# Properties predicted by machine learning (not calculations)

Compound	Space group	System	Theory	Remark	Result
Sc(H2NpO4)3	R3c, rhombohedral	-	ML-DFT (r2SCAN)	-	static dielectric constant 13
Ir5Ge7	I4mm, tetragonal	one iridium and one germanium atom with their lattice sites swapped, charge: 0	ML-DFT (r2SCAN)	-	energy to exchange two nearby atoms 2.4 eV
gold(111) on top of tin dioxide (100) (rutile structure)	-	-	ML-r2SCAN+rVV10 with HSE06 band edges	-	electron barrier -0.3 eV
amorphous Si81Y19 oxynitride with 68% N	-	-	ML-r2SCAN with HSE06's shift	a learned potential made the glass; this method failed a lab check	predicted Tauc gap 4.5 eV
Zr18SnC17	P-31m, trigonal	(0001) facet	ML-DFT (r2SCAN)	-	adsorption energy of H by r2SCAN -1.1 eV
BiPb on amorphous HfSiO4	-	-	ML-DFT (r2SCAN)	a learned potential made the glass	unrelaxed work of separation 0.1 J/m²
BaLa2GeS2	P-3m1, trigonal	-	ML-r2SCAN+rVV10	-	plasma frequency 1.2 eV
KLi3Ag2Se3S6	I-4m2	-	ML-hybrid DFT (HSE06)	-	predicted band gap 1.8 eV
Cr(SO4)B	P-1, triclinic	at T = 300 K	ML-r2SCAN+U	-	isotopically pure lattice thermal conductivity 9 W/(m K)
Sr3Al4Rh6	C2/m, monoclinic	-	ML-DFT (r2SCAN)	-	bulk modulus 94 GPa
Cs2SiF6	P63mc	-	ML-DFT (r2SCAN)	-	hole mass 23 m_e
1L-PbI2/iron(110)	-	-	ML-r2SCAN+rVV10	-	unrelaxed work of separation 1.3 J/m²
Sc7Pt3O2	Cmmm	(010) surface	ML-r2SCAN+rVV10	-	surface energy 1.4 J/m2
amorphous Sm0.9Ta0.1O1.16N0.29 on monolayer WS2	-	-	ML-r2SCAN with hybrid band edges	a learned potential made the glass; this method failed a lab check; 4f levels left out	electron barrier 2.6 eV
β-Al0.75In0.5Ga0.75O3/β-Ga2O3 on β-Al0.75Ga1.25O3(010)	-	-	an ML model of a dielectric-dependent hybrid + spin-orbit coupling	this method failed a lab check	electron barrier from the first layer into the second 0.1 eV
Ti2Ru	I4/mmm	(102) surface	ML-DFT (r2SCAN)	-	surface energy 2.4 J/m2